A fitted model's guesses for materials that may not exist (not simulated directly).

ML-r²SCAN+rVV10 with HSE06 band edges run on CsNaTe in #129, nitrogen at the tellurium position (NTe) (remark: further charges may be stable) finished: (0/−) defect level above the top of the valence band = 2.5 eV